Estimates, from a fitted model

# ML-estimated band gap [electronvolts]; ML-estimated melting point [K]; ML-estimated formation enthalpy [eV/atom]; ML-estimated characteristic Debye temperature [K]; ML-estimated atomic volume [Å³]
Rb4MnP2 | 1.0 951 -0.48 158 35
Sr0.97Ba0.03SnN2 | 1.9 1678 -0.57 407 15.2
KLaAl6Te9Se2 | 2.0 1218 -0.93 177 32
RbMnC3N0.9P2.1 | 2.2 804 0.07 218 20
GaBrO | 4.3 998 -1.71 230 21
PdHgSeF | 1.7 895 -0.80 160 18.8
Cs2YbFe3Se6 (Fmmm, No. 69) | 0.61 1308 -1.08 162 29
Mg2InAgO4 (I-42m, No. 121) | 2.7 1759 -2.10 409 12.3
Tl2Ge(AsS3)2 | 2.0 710 -0.32 180 25
LiBr0.12I0.88 | 5.8 748 -1.45 201 27
IrP0.15Sb1.85 | 0.69 1576 -0.41 324 21
Pr0.04Sr0.96MnO3 | 2.3 1891 -2.58 501 11.7
KMgN | 1.8 1217 -0.45 439 16.9
TlGaSiSe4 (I-4, No. 82) | 2.3 974 -0.63 179 27
KSmBi3O3F7 | 3.8 1080 -2.65 257 15.5
Ca2SeO | 4.1 2113 -2.74 352 19.9